A fitted model's guesses for known or invented materials (not simulated directly).

| Compound | Symmetry | System | Theory | Remark | Charge-state transition level (0/−) referenced to the VBM [eV] |
|---|---|---|---|---|---|
| Ag5ReO6 | Cc | Ag vacancy | ML-r2SCAN with HSE06 band edges | further charges may be stable | 0.40 |
| sulvanite-type copper tantalum telluride | - | substitutional Co impurity at the Ta site (Co_Ta) | ML-HSE06 | further charges may be stable | 0.35 |
| NiAlF7 | P21/c | F self-interstitial (F_i) | ML-HSE06 | further charges may be stable | 2.53 |
| strontium hydroxide bromide | Pnma | Br vacancy (V_Br) | ML-HSE06 | further charges may be stable | 5.45 |
| Pt2MnS6 | C2/m | substitutional Br impurity at the S site (Br_S) | ML-HSE06 | further charges may be stable | 1.37 |
| ZnBe3Se4 | P-43m | substitutional Cu impurity at the Be site (Cu_Be) | ML-r2SCAN with HSE06 band edges | further charges may be stable | 1.22 |
| Ba2BiSbO6 | C2/m | N on O's site | ML-HSE06 | further charges may be stable | 0.62 |
| Ca3Al3NbSi2O14 | P321 | substitutional W impurity at the Nb site (W_Nb) | ML-HSE06 | further charges may be stable | 4.83 |
| RbDyO2 | R-3m | substitutional N impurity at the O site (N_O) | ML-r2SCAN with HSE06 band edges | further charges may be stable; 4f levels left out | 2.46 |
| K3BAs2 | C2/c | substitutional O impurity at the As site (O_As) | ML-HSE06 | further charges may be stable | 2.11 |
| Cs2Sr2SbP | P4mm | Ga on P's site | ML-DD-RSH-CAM | further charges may be stable | 1.56 |
| Y2TiO5 | Pnma | substitutional Mg impurity at the Y site (Mg_Y) | ML-DD-RSH-CAM | further charges may be stable | 2.06 |